compound & symmetry & system & theory & remark & result \\
\hline
Ta5Sb3 & No. 140 & - & ML-PBEsol with spin–orbit coupling & - & resistivity at 300 K 99 μΩ cm \\
Al4CO4 & Cmc21 & H on O's site & ML-r2SCAN with HSE06 band edges & further charges may be stable & transition level above valence band (+1/0) 3.6 eV \\
Zn2O & P-4m2 & (113) surface & ML-BEEF-vdW, on RPBE's structures & - & adsorption energy of CO by BEEF-vdW -0.3 eV \\
C2/m TaTe2(20-1) on Pnma Sr3GeO(100) & - & - & ML-r2SCAN+rVV10 & this method failed a lab check & work of separation 1.1 J/m² \\
Cs12Sr4GeAs3Au12 & No. 1 & - & ML-r2SCAN & - & plasma frequency 0.9 eV \\
Pd (001)/CaWO4 (001) (scheelite type) & - & - & ML-r2SCAN+rVV10 with HSE06 band edges & - & electron barrier 1.7 eV \\
non-crystalline 66.3CaO·16.3Al2O3·17.4HfO2 & - & - & ML-r2SCAN+rVV10 & a learned potential made the glass & Young's modulus 91 GPa \\
non-crystalline 42SiO2·36MgO·22BaO & - & - & ML-r2SCAN+rVV10 & a learned potential made the glass & formation energy -3.1 eV/atom \\